Within ML-HSE, Ge3As2Se3 [C2, monoclinic] is found to have a predicted band gap of 1.42 eV.
Within ML-GW (G0W0@r2SCAN), ordered Na2LiAs0.75P0.25 [P21, monoclinic] is found to have a predicted band gap of 1.90 eV.
Within ML-HSE, Sm2Ti2O7 (samarium dititanate) [Fd-3m, cubic] (remark: 4f levels left out) is found to have a predicted band gap of 4.55 eV.
Within ML-HSE, Sr3Se2S [Immm, orthorhombic] is found to have a predicted band gap of 3.15 eV.
PbY8Ta3O21 [P1, triclinic] was studied in ML-DD-r2SCANH with spin-orbit coupling, where its predicted band gap equals 2.91 eV.
Pt(VO4)(OH) [P-1, triclinic] was studied in ML-HSE, where its predicted band gap equals 2.33 eV.
Within ML-HSE, CaGeF6 [C2/m, monoclinic] is found to have a predicted band gap of 8.79 eV.
Within ML-HSE06+D3, CoCdZn(SH)S2Br [P-1, triclinic] is found to have a predicted band gap of 2.96 eV.
YMg2Nd3O8 [Cc, monoclinic] was studied in ML-HSE06 with spin-orbit coupling (remark: 4f levels left out), where its predicted band gap equals 5.29 eV.
NaAgZrSe3 [P21/m, monoclinic] was studied in ML-HSE, where its predicted band gap equals 1.17 eV.
Within ML-DD-RSH-CAM with spin-orbit coupling, Sr9Ac12LaCrO30 [C2/m, monoclinic] is found to have a predicted band gap of 5.33 eV.
Within ML-HSE, LiPu2F8 [C2/m, monoclinic] is found to have a predicted band gap of 0.00 eV.